Machine-learning estimates, not calculations

| Compound | Space group | System | Method | Remark | Result |
|---|---|---|---|---|---|
| rock-salt MgO | - | Ge on Mg's site next to Zn on Mg's site | ML-predicted HSE06 | shallow levels aren't counted | charge transition level (-1/-2) below the conduction band minimum 0.53 eV |
| cuprite Cu2O | - | C occupying one O site as a nearest neighbour of an extra C atom between lattice sites | ML-predicted HSE06 | - | Fermi-level-dependent binding energy at the conduction band's bottom 0.93 eV |
| bulk hexagonal BN | - | Si at a B site next to an Y_B substitution | estimated HSE06 | shallow levels aren't counted | +2/+1 level relative to the VBM 0.21 eV |
| ferroelectric orthorhombic HfO2 | - | Te_O substitution paired with a Fe interstitial | estimated HSE06 | - | energy gain upon Te_O(+2) + Fe_i(+3) → Te_O–Fe_i(+5) -0.51 eV |
| Al2O3 | C2/m | P_O–V_O pair in the 0 charge state, θ-phase | ML-predicted HSE06 | - | migration barrier 3.58 eV |
| cubic In2O3 | - | C in place of one In atom next to substitutional Na on the In sublattice | ML-predicted HSE06 | shallow levels aren't counted | ε(+2/+1) referenced to the valence band edge 0.35 eV |
| bulk 2H-WS2 | - | single Se atom replacing S next to Zr on the W sublattice | surrogate HSE06 | - | binding energy (positive if they attract) (between neutral defects) 0.04 eV |
| wurtzite AlN | - | As on N's site next to Fe on Al's site | ML-HSE06 | - | pair binding energy (As_N(+1) + Fe_Al(0) → As_N–Fe_Al(+1)) 1.16 eV |
| bulk 2H-WSe2 | - | interstitial Cu next to interstitial Ni | ML-HSE06 | - | binding energy evaluated at the valence band's top -0.38 eV |
| alpha-quartz SiO2 | P3221 | extra F atom between lattice sites as a nearest neighbour of one Li atom in an interstitial position | surrogate HSE06 | - | pair binding energy at total charge +1 0.21 eV |
| 4H-SiC | - | N interstitial with one B atom in place of a host Si atom as its nearest neighbour | estimated HSE06 | shallow levels aren't counted | CBM-referenced depth of ε(-1/-2) 0.31 eV |
| β-Ga2O3 | - | W on Ga's site next to interstitial H | estimated HSE06 | shallow levels aren't counted | transition level above valence band (+2/+1) 3.13 eV |